Rough figures, taken from calculations and perturbed at random

Task: estimate the approximate HSE06 result for vacancy-assisted diffusion of substitutional C on O sites in polar orthorhombic hafnia (net charge 0).
Answer: migration barrier (along [0 0 1]) 1.68 eV

Q: What does approximate HSE06 give for a substitutional C impurity at the Al site adjacent to a vacancy on the Al sublattice (C_{Al}–V_{Al}) in corundum (aluminum oxide) (remark: C_Al–v_Al(-3) may not be converged)?
A: The transition level above valence band (-2/-3) is 6.44 eV.